Hf3ZrO8 (space group P-1), Hf and Zr on each other's sites, charge: 0 by ML-DFT (r2SCAN) => ΔE for site exchange of a nearby atom pair 0.00 eV